ML estimates for materials that may not exist:

Ba2LiLu2AgS6 (C2/m, no. 12) by ML-DFT (r2SCAN) → pressure coefficient of the band gap dE_g/dP -53 meV/GPa
Ta2Fe3 (Fdd2, no. 43) by ML-DFT (r2SCAN) → DOS at the Fermi level 0.78 per eV per atom
Zn4SnO5 (P21) by ML-r2SCAN+rVV10 → energy offset of the second conduction band from the first 1.16 eV
Ca2Au9Fe (P4/mmm, no. 123) by ML-DFT (r2SCAN) → reflectivity for light of wavelength 650 nm 69.8 %
Co4Pd5 (I4/mmm, no. 139) by ML-DFT (r2SCAN) → magnetization M 1.088 μB/atom
YVO4(100) (zircon type)/NiAl(110) interface by ML-r2SCAN+rVV10 → interface spacing 1.85 angstrom
Y2MgAl9 (P4/mmm) by ML-DFT (r2SCAN) → elastic constant C66 52.5 GPa
TiGeTe6 (C2/m, no. 12) by ML-r2SCAN+rVV10 → elastic constant C66 15.3 GPa